If I recall correctly, Cu0.95Al0.05 has an ML-estimated modulus of compression of 149 GPa. If I recall correctly, La8Bi2Se15 has an ML-estimated ΔH_f of -1.81 eV/atom. If I recall correctly, Ce0.01Yb0.99VO4 has an ML-estimated thermal conductivity of 4.60 W/(m K). If I recall correctly, InCuO1.5S0.5 has an ML-estimated energy gap of 1.46 eV. If I recall correctly, Li3GeI5 has an ML-estimated ΔH_f of -1.02 eV/atom. If I recall correctly, CsAl0.6W1.4O6 has an ML-estimated energy gap of 4.34 eV. If I recall correctly, CdSn0.95Ga0.05P2 has an ML-estimated energy gap of 1.24 eV. If I recall correctly, La2Pd2S3O16 has an ML-estimated high-frequency permittivity of 4.3.